Estimated by a model fitted to DFT

Within ML-estimated r²SCAN+rVV10, cubic MgTe$_2$(100) on cubic Cs$_2$PbCl$_6$(110) is found to have a work per unit area to separate the interface into two free surfaces of 0.45 J m-2.
I4/mcm Ta2Si(211) on I41/amd WB(001) was studied in ML-estimated r²SCAN+rVV10, where its work per unit area to separate the interface into two free surfaces equals 4.76 J m-2.
CsCl-type NdCd(111) on CsCl-type ThTe(110) was studied in ML-estimated r²SCAN+rVV10, where its work per unit area to separate the interface into two free surfaces equals 1.64 J m-2.
Within ML-estimated r²SCAN+rVV10, hexagonal Ru(10-10) on tetragonal SrNb$_4$O$_6$(001) is found to have a work per unit area to separate the interface into two free surfaces of 2.54 J m-2.